Estimates from a network trained on simulations for known or invented materials.

[ML-r²SCAN] hexagonal Hf (hafnium) [P6_3/mmc], dilute Au dopant: solution energy relative to the elemental solute = -0.46 eV
[ML-r2SCAN with HSE06's shift] amorphous yttrium aluminum oxynitride (Al/(Y+Al) = 0.11, N/(N+O) = 0.48) (remark: a learned potential made the glass; this method failed a lab check): estimated optical band gap (Tauc) = 3.07 eV
[ML-HSE06] monoclinic Ga3AlO3 [P2_1/c]: estimated E_gap = 0.00 eV
[ML-r2SCAN+rVV10 with HSE06 band edges] I4/mmm WSi2(110) on Aea2 Si2CN4(100) (remark: this method failed a lab check): n-type SBH = 3.19 eV